Machine-learning estimates, not calculations

Crystal	Symmetry	System	Method	Result
alpha-Al2O3	R-3c	In_Al-Cu_i pair	ML-estimated HSE06 hybrid DFT	binding energy (positive if they attract) (In_Al(0) + Cu_i(-1) → In_Al–Cu_i(-1)) 1.27 eV
low quartz (SiO2)	-	Be_Si-Ca_Si pair	surrogate HSE06 hybrid DFT	binding energy (positive if they attract) (Fermi level at mid-gap) -0.39 eV
zircon-type ZrSiO4	-	Hf_Zr-V_Zr pair	ML-estimated HSE06 hybrid DFT	binding energy (positive if they attract) (Hf_Zr(0) + v_Zr(-2) → Hf_Zr–v_Zr(-2)) 0.1 eV
diamond cubic Si	-	O on a lattice site next to an interstitial vanadium atom	surrogate HSE06 hybrid DFT	binding energy (positive if they attract) (Fermi level at the valence band's top) 0.8 eV
molybdenite (MoS2)	P63/mmc	Ag_Mo-Hf_Mo pair	ML-estimated HSE06 hybrid DFT	binding energy (positive if they attract) (Ag_Mo(0) + Hf_Mo(0) → Ag_Mo–Hf_Mo(0)) 0.53 eV
zinc blende GaAs	F-43m	Sn_Ga-Cu_i pair	ML-HSE06 hybrid DFT	binding energy (positive if they attract) (Fermi level at the conduction band's bottom) 0.5 eV
bixbyite In2O3	-	Mg_In-O_i pair	ML-HSE06 hybrid DFT	binding energy (positive if they attract) (between neutral defects) 1.4 eV
3C-SiC	-	B_Si-Te_C pair	surrogate HSE06 hybrid DFT	binding energy (positive if they attract) (Fermi level at the conduction band's bottom) 2.35 eV
monoclinic HfZrO4	Pc	C_Hf-Ti_Zr pair, long-range-ordered alloy	surrogate HSE06 hybrid DFT	binding energy (positive if they attract) (Fermi level at mid-gap) 0.55 eV
β-Ga2O3	C2/m	Ge_Ga-Zn_Ga pair	ML-predicted HSE06 hybrid DFT	binding energy (positive if they attract) (between neutral defects) 3.72 eV
m-ZrO2	-	Ba_Zr-Na_Zr pair	ML-HSE06 hybrid DFT	binding energy (positive if they attract) (Ba_Zr(0) + Na_Zr(-1) → Ba_Zr–Na_Zr(-1)) 1.72 eV
monoclinic InGaZnO4	P2/m	Be_Zn-H_i pair, long-range-ordered alloy	estimated HSE06 hybrid DFT	binding energy (positive if they attract) (between neutral defects) 0.36 eV
diamond-cubic Ge	Fd-3m	C on Ge's site next to Te on Ge's site	ML-HSE06 hybrid DFT	binding energy (positive if they attract) (Fermi level at mid-gap) -0.21 eV
h-BN	P63/mmc	Ta on B's site next to a vacancy of N	ML-HSE06 hybrid DFT	binding energy (positive if they attract) (Ta_B(+1) + v_N(+1) → Ta_B–v_N(+2)) 2.17 eV
ferroelectric orthorhombic HfO2	-	P_Hf-H_i pair	ML-predicted HSE06 hybrid DFT	binding energy (positive if they attract) (between neutral defects) 3.75 eV
hexagonal GeO2	-	Al_Ge-C_O pair	estimated HSE06 hybrid DFT	binding energy (positive if they attract) (Al_Ge(+1) + C_O(+3) → Al_Ge–C_O(+4)) 4.21 eV
diamond (C)	-	Al_C-K_i pair	surrogate HSE06 hybrid DFT	binding energy (positive if they attract) (Al_C(-1) + K_i(+1) → Al_C–K_i(0)) 1.25 eV
wurtzite GaN	P63mc	Mn on Ga's site next to Ta on Ga's site	estimated HSE06 hybrid DFT	binding energy (positive if they attract) (Mn_Ga(0) + Ta_Ga(+2) → Mn_Ga–Ta_Ga(+2)) 0.32 eV
cuprite Cu2O	-	In_Cu-C_i pair	surrogate HSE06 hybrid DFT	binding energy (positive if they attract) (In_Cu(0) + C_i(-1) → In_Cu–C_i(-1)) 0.77 eV
zinc blende InP	F-43m	F_P-H_i pair	surrogate HSE06 hybrid DFT	binding energy (positive if they attract) (F_P(+2) + H_i(+1) → F_P–H_i(+3)) 0.13 eV
2H-AlN	-	Si_Al-Sr_Al pair	ML-estimated HSE06 hybrid DFT	binding energy (positive if they attract) (Si_Al(+1) + Sr_Al(-1) → Si_Al–Sr_Al(0)) 0.74 eV
A-type La2O3	-	C_La-F_i pair	ML-predicted HSE06 hybrid DFT	binding energy (positive if they attract) (C_La(+1) + F_i(-1) → C_La–F_i(0)) 0.88 eV
HfSiO4	I41/amd	Al on Hf's site next to Al on Hf's site	ML-estimated HSE06 hybrid DFT	binding energy (positive if they attract) (between neutral defects) 1.2 eV
bromellite (BeO)	-	Y_Be-V_O pair	ML-HSE06 hybrid DFT	binding energy (positive if they attract) (Fermi level at the valence band's top) 0.27 eV